tetragonal Li4O6Rb2Se in P-421m by ML-r2SCAN → ΔHf -1.7 eV/atom
orthorhombic AsMoRh in Pnma by ML-r2SCAN → ΔHf -0.3 eV/atom